Learned estimates of DFT results for known or invented materials

ML-hybrid DFT (HSE06) run on Cs3IO5 (space group Cmcm), fluorine replacing oxygen (remark: further charges may be stable) finished: transition level ε(0/-) measured from the VBM = 2.40 eV
ML-r2SCAN+rVV10 run on Ir2Cr7Zn3O25(010) slab (space group Pmmm) finished: electron work function = 6.65 eV
ML-r2SCAN+rVV10 run on PdB10N2H10Cl2 (space group P-1) finished: ΔE_f = -0.32 eV atom⁻¹
ML-r2SCAN+rVV10 with HSE06 band edges run on tetragonal HfO2(001) on M'-GdTaO4(001) (remark: 4f levels left out) finished: valence band lineup (HfO2 measured from GdTaO4) = -0.23 eV
ML-DFT (PBEsol) run on Hf4GeP (space group P4/mcc), (100) surface finished: electron work function = 4.00 eV
ML-r2SCAN with HSE06 band edges run on MoErO4F (space group P21/c), sulfur replacing fluorine (remark: further charges may be stable; 4f levels left out) finished: transition level ε(+/0) measured from the VBM = 3.11 eV
ML-DFT (PBEsol) run on SnHfN2 (space group R-3m) finished: ΔE_f = -0.83 eV atom⁻¹
ML-r2SCAN on a learned potential's paths run on MgSiS (space group Pnma), vacancy-mediated magnesium self-diffusion, ion charge: 1, path: the easiest finished: diffusion barrier = 0.66 eV
ML-DFT (r2SCAN) run on SrLa2Co2ThO8 (space group P4/mmm), (001) surface finished: ionisation energy = 3.01 eV
ML-r2SCAN+rVV10 run on Pt(111) on a VN(001) substrate (remark: this method failed a lab check) finished: separation work = 2.40 J m⁻²
ML-r2SCAN+rVV10 run on film of cubic NiMnSb(111) on pyrite-type PdAs2(111) (remark: this method failed a lab check) finished: ideal work of separation (W_sep) = 2.78 J m⁻²
ML-DFT (r2SCAN) run on Be3MgTe4(210) slab (space group P-43m) finished: E_surf = 0.57 J m⁻²
ML-r2SCAN+rVV10 run on 1L-WS2/RuAl(110) finished: unrelaxed interfacial cleavage energy = 1.36 J m⁻²
ML-hybrid DFT (HSE06) run on As2O5 (space group Cmcm) finished: high-frequency dielectric constant = 3.26
ML-DFT (r2SCAN) run on Pt4Au4Fe (space group I4/mmm), neutral vacant iron site, iron-rich environment finished: formation energy E_f = 1.37 eV
ML-hybrid DFT (HSE06) run on GaKCs2F6(01-15) slab (space group R-3m), from the bulk band edges finished: ionisation energy = 9.01 eV
ML-hybrid DFT (HSE06) run on AuPbF6 (space group C2/m) finished: estimated band gap E_g = 2.38 eV
ML-r2SCAN+rVV10 run on 1L-BiOI/Rh(100) finished: unrelaxed interfacial cleavage energy = 1.04 J m⁻²
ML-DFT (r2SCAN) run on amorphous Fe72B21C7 (remark: a learned potential made the glass) finished: volumetric mass density = 7.21 g cm⁻³
ML-r2SCAN+rVV10 run on C26H22N6 (space group P-1), (001) surface, from the bulk band edges finished: ionisation energy = 5.08 eV
ML-r2SCAN+rVV10 run on CsGeSe2 (space group C2/m), neutral vacant selenium site, selenium-rich environment finished: formation energy E_f = 1.34 eV
ML-r2SCAN+rVV10 with HSE06 band edges run on monolayer antimonene on Ir(100) (remark: this method failed a lab check) finished: n-SBH = 1.00 eV
an ML model of a dielectric-dependent hybrid with spin–orbit coupling run on BaTi0.75Ge0.25O3/KTaO3 on NaNbO3(001) (remark: this method failed a lab check) finished: valence band lineup (BaTi0.75Ge0.25O3 measured from KTaO3) = 0.47 eV
an ML model of a dielectric-dependent hybrid with spin–orbit coupling run on β-Al0.5In0.5GaO3/β-Al0.5Ga1.5O3 on β-Ga2O3(−201) (remark: this method failed a lab check) finished: valence band lineup (β-Al0.5In0.5GaO3 measured from β-Al0.5Ga1.5O3) = 0.42 eV